Crystal  Space group  Theory  Formation energy [eV per atom]
orthorhombic yttrium cobalt silicide Y2CoSi3  Fmmm  ML-r²SCAN  -0.78
hexagonal ErPt10Rh2SrZn  P6_3/mmc  ML-r²SCAN  -0.57
tetragonal CScSiV2  P4/mmm  ML-r²SCAN  -0.58
(NH4)8Sn(TeCl6)3Cl6  Pm-3m  ML-HSE06+D3  -0.69
rhombohedral CdHoOP  R-3m  ML-r²SCAN  -1.99
tetragonal copper magnesium oxide Cu4MgO3  P-4m2  ML-r²SCAN  -0.96
CaZnGa4  Cmcm  ML-r²SCAN  -0.26
trigonal BaInKLiTe3Tl  P3m1  ML-r²SCAN  -1.09
tetragonal zirconium cobalt tungsten boride ZrCoW2B  P4/mmm  ML-r²SCAN  -0.14
orthorhombic intermetallic Ti3Ni3Zn2  Immm  ML-r²SCAN  -0.31
triclinic Br2Cl5Fr3Mn2  P-1  ML-r²SCAN+U+rVV10  -1.89
Co2Zn  I4/mmm  ML-r²SCAN  0.01
triclinic Be6CCd3Mo4Y9  P1  ML-r²SCAN  -0.13
monoclinic ITaTe4  C2/c  ML-r²SCAN+rVV10  -0.28
rhombohedral Au6BaBi3Si  R-3m  ML-r²SCAN  -0.21
monoclinic lanthanum scandium oxide La2Sc3O7  C2/m  ML-r²SCAN  -3.70